Output of a DFT surrogate for possibly hypothetical materials (not calculations)

1. junction between PbHfO3 and LaSc0.25Y0.75O3 on Ba0.5Pb0.5Sn0.5Ti0.5O3(001): an ML model of a dielectric-dependent hybrid + spin-orbit coupling (remark: this method failed a lab check) VBM of PbHfO3 relative to LaSc0.25Y0.75O3 0.70 eV
2. RbSiO2 in Fmm2: ML-HSE06 predicted band gap 4.15 eV
3. YPt7Ge2 in I4/mmm: ML-r2SCAN E_f -0.69 eV per atom
4. RbLiBr2 in Cmcm: ML-r2SCAN and r2SCAN+rVV10 high-frequency dielectric constant ε_∞ 2.66
5. Ti4SnV2O15 in C2/c, V/O site exchange, charge: 0: ML-r2SCAN+U energy cost of swapping two nearby atoms 6.07 eV
6. Ce4Np2H12S3 in R-3m: ML-r2SCAN predicted band gap 0.26 eV
7. Gd4Sb2I3 in P-3m1: ML-r2SCAN+rVV10 E_f -1.43 eV per atom
8. YCu4Co3O12 in Im-3: ML-r2SCAN+U and HSE06 total (electronic + ionic) dielectric constant 19.8
9. Li2ZnCdTeSeS in C2/m: ML-r2SCAN+rVV10 E_f -0.98 eV per atom
10. Ta (110)/Si-ended W5Si3-type W5Si3 (110): ML-r2SCAN+rVV10 (remark: this method failed a lab check) reversible work per unit area to separate the interface into two free surfaces 4.41 J/m²
11. La3Sn4Ge4IrPd7 in Immm: ML-r2SCAN predicted band gap 0.00 eV
12. Hg0.5Cd0.5S/In0.8125Al0.1875As0.75P0.25 on InP(001): ML-HSE06 + spin-orbit coupling (remark: this method failed a lab check) CBM of In0.8125Al0.1875As0.75P0.25 relative to Hg0.5Cd0.5S 0.59 eV
13. Sc2MgC in P6_3/mmc: ML-PBEsol elastic shear modulus 34.3 GPa
14. Ca4SnTe5 in P-3m1: ML-HSE06 predicted band gap 1.76 eV
15. Sc2Ti6Nb3Co4Pd45 in I4/mmm: ML-r2SCAN bulk modulus 189 GPa
16. La2ZnTiO6 in P2_1/c, niobium substitutional on titanium: ML-HSE06 (remark: further charges may be stable) charge-state transition level (0/+1) referenced to the VBM 3.86 eV
17. BaNiMo2O8 in R-3: ML-r2SCAN+U (remark: without LO-TO splitting) top zone-centre optical mode 935 cm-1
18. HoZr4 in P4/mbm: ML-r2SCAN ħω_p 3.18 eV
19. ZrTi2O6 in C2/c, (301) surface, from the bulk band edges: ML-r2SCAN IP 7.72 eV
20. Sr2OS in Pnma: ML-r2SCAN E_f -2.61 eV per atom
21. Nb9Te8 in P1: ML-r2SCAN predicted band gap 0.00 eV
22. junction between KTaO3 and NaSbO3 on NdGaO3(001): an ML model of a dielectric-dependent hybrid + spin-orbit coupling (remark: this method failed a lab check) VBM of KTaO3 relative to NaSbO3 0.63 eV
23. AuSb2 on AlP(001): ML-r2SCAN specific interface energy γ_i 0.88 J/m²
24. amorphous Ge32S23Te27Se18: ML-r2SCAN+rVV10 (remark: a learned potential made the glass) formation energy per atom (E_form) -0.12 eV per atom